Properties predicted by machine learning for known or invented materials (not calculations):

Compound  Symmetry  Theory  Remark  Result
amorphous Si91Ta9 oxide  -  ML-r²SCAN with HSE06's shift  a learned potential made the glass; this method failed a lab check  estimated Tauc gap 6.06 eV
Cu2MoO5  C2/m, no. 12  ML-r2SCAN  -  electron band mass 8.9 m_0